Surrogate-model predictions

In(101) on Li₃PO₄(110) / ML-r2SCAN+rVV10 (remark: this method failed a lab check: a work of adhesion's change between two substrates) / interfacial work of separation: 0.3 J/m^2
Re(0001) on MoN(10−11) / ML-r2SCAN+rVV10 (remark: this method has passed no lab check, and failed one on pairs that react) / interfacial work of separation: 4.7 J/m^2